All results below come from a machine-learned surrogate that estimates what the named method would give; none is a calculation or measurement. Some random noise has been added.

Note on a substitutional Be atom in the interfacial region of TaGe2/Ge(111) (remark: an idealized interface): interface segregation energy with surrogate DFT (r2SCAN) is about -0.2 eV.
In the surrogate DFT (r2SCAN) description of the Zr_i defect at the interface of W on Ge(111) (remark: an idealized interface), the segregation energy (dopant energy at the best interface site minus that inside the semiconductor) is -3.3 eV.
What does surrogate DFT (r2SCAN) give for the energy of segregation (dopant at the optimal interface site minus dopant in the semiconductor) of W at an interstitial site where Rh meets Si(100) (remark: an idealized interface)? -2.35 eV.
Result for the Au_i defect at the boundary between SiGe(100) and a film of Nb5Si3 (remark: an idealized interface), surrogate DFT (r2SCAN) level, segregation energy (dopant energy at the best interface site minus that inside the semiconductor): -2.8 eV.
Note on the Mo3Si/Ge(111) interface with one N atom in place of a host Ge atom (remark: an idealized interface): energy of segregation (dopant at the optimal interface site minus dopant in the semiconductor) with surrogate DFT (r2SCAN) is -2.52 eV.
Going by surrogate DFT (r2SCAN), the energy of segregation (dopant at the optimal interface site minus dopant in the semiconductor) for the vanadium interstitial at the amorphous Al0.6Nd0.4O1.5/Si(100) interface (remark: an idealized interface; a learned potential made the glass) should be about -0.3 eV.
If surrogate DFT (r2SCAN) is used for interstitial Cr at an interface site in the amorphous Ta0.9Nb0.1O2.5/Si(100) stack (remark: an idealized interface; a learned potential made the glass), the resulting minimum segregation energy (interface minus semiconductor interior, at the most favourable site) is about -0.2 eV.
The predicted segregation energy for an interface between PtGe and Si(100) containing a single O interstitial (remark: an idealized interface), using surrogate DFT (r2SCAN), is about -0.14 eV.
With surrogate DFT (r2SCAN), the interfacial segregation energy (energy at the preferred interface site, taking the semiconductor interior as zero) for ScSi (CrB type) on Ge(110) with a substitutional Se atom at the interface (remark: an idealized interface) is about -2.8 eV.
As for the TaB/Si(110) interface with As at a site normally held by Si (remark: an idealized interface), the energy of segregation (dopant at the optimal interface site minus dopant in the semiconductor) with surrogate DFT (r2SCAN) comes out at -0.4 eV.
As for an extra Li atom between lattice sites where amorphous Ta0.8B0.2O2.3 meets Si3Ge(001) (remark: an idealized interface; a learned potential made the glass), the interfacial segregation energy with surrogate DFT (r2SCAN) comes out at -2.8 eV.
Checked the surrogate DFT (r2SCAN) segregation energy per dopant atom for one N atom in place of a host Si atom at the Rh2Si/Si(111) interface (remark: an idealized interface) and got -1.98 eV.
Our surrogate DFT (r2SCAN) estimate of the segregation energy (energy change on moving the dopant from inside the semiconductor to its most stable interface site) for S occupying one Si site at the interface between TaGe2 and Si(100) (remark: an idealized interface) is -1.7 eV.
Question: For Hf2Pd on Si(100) with B on a host lattice site at the interface (remark: an idealized interface), what is the dopant segregation energy in surrogate DFT (r2SCAN)? Answer: -0.81 eV.
